Within ML-r2SCAN and HSE06, CaMgGe2O6 (P21/c) is found to have a static dielectric constant κ of 9.